Q: What does ML-r2SCAN+rVV10 give for Sr₇Sb₄O in No. 12?
A: The effective mass of holes is 1.05 m0.

Task: estimate the ML-r2SCAN+rVV10 result for InAlTe2ICl in P3m1.
Answer: effective mass of holes 0.93 m0

Q: What does ML-r2SCAN+rVV10 give for Na₂NpPu₂S₆ in No. 12?
A: The effective mass of holes is 7.3 m0.

Task: estimate the ML-r2SCAN result for Sr₄YGe₅S₂N₁₃ in No. 174.
Answer: effective mass of holes 2.55 m0